Properties predicted by machine learning (not calculations):

NaFe₄Ag₃C₈O₂₄ in P2₁, No. 4 was studied in ML-HSE, where its ion-clamped dielectric constant equals 3.35.
Within ML-r²SCAN, barium copper antimonide (BaCuSb) in P6₃/mmc, No. 194 is found to have a predicted E_gap of 0.00 eV.
Within ML-r²SCAN+rVV10 with HSE06 band edges, a film of cubic ScAl₃(110) on cubic SrF₂(110), lattice match 2 (remark: this method failed a lab check) is found to have an n-type Schottky barrier height of 1.71 eV.
Within an ML model of the study of adsorption in HSE06+D4 (starting from r²SCAN+rVV10's structures), the (10-13) surface of Zn2InPSe2 in P3m1 is found to have a S* adsorption energy ΔE_ads (hybrid DFT, HSE06+D4) of -0.07 eV.